# Estimates from a network trained on simulations for known or invented materials

When glassy Si–Mg–Y–O (21.4 at.% Si, 9 at.% Mg, 7.1 at.% Y and 62.5 at.% O) is calculated with an ML model of a learned potential, the density is 3.0 g/cm3.

We ran an ML model of a learned potential on amorphous Al81Si10Sr9 oxide and found that its density is 3.0 g/cm3.

We ran an ML model of a learned potential on glassy GeAsTe (atomic ratio Ge:As:Te = 13:31:56) and found that its density is 5.2 g/cm3.

We ran an ML model of a learned potential on glassy Si–Sc–Zr–O–N (24.6 at.% Si, 7 at.% Sc, 3.5 at.% Zr, 61 at.% O and 3.9 at.% N) and found that its density is 2.8 g/cm3.

When glassy SiAsSbSe (atomic ratio Si:As:Sb:Se = 15:12:13:60) is calculated with an ML model of a learned potential, the density is 4.0 g/cm3.

We ran an ML model of a learned potential on glassy Al–Si–La–O (26.4 at.% Al, 8.4 at.% Si, 3.4 at.% La and 61.7 at.% O) and found that its density is 3.2 g/cm3.

We ran an ML model of a learned potential on glassy MgGaSe (atomic ratio Mg:Ga:Se = 15:14:71) and found that its density is 4.1 g/cm3.

We ran an ML model of a learned potential on glassy Al–Si–O (21.4 at.% Al, 15.5 at.% Si and 63.1 at.% O) and found that its density is 2.6 g/cm3.

We ran an ML model of a learned potential on glassy Si–Al–Sc–O–N (21.5 at.% Si, 11.1 at.% Al, 5.8 at.% Sc, 48 at.% O and 13.6 at.% N) and found that its density is 2.8 g/cm3.

We ran an ML model of a learned potential on glassy GeAsSeS (atomic ratio Ge:As:Se:S = 24:7:20:49) and found that its density is 2.9 g/cm3.

We ran an ML model of a learned potential on amorphous Al59Si35La6 oxynitride with 5% N and found that its density is 3.0 g/cm3.

We ran an ML model of a learned potential on glassy Y–Si–Sc–O–N (22.9 at.% Y, 13.1 at.% Si, 4.9 at.% Sc, 42 at.% O and 17.2 at.% N) and found that its density is 4.4 g/cm3.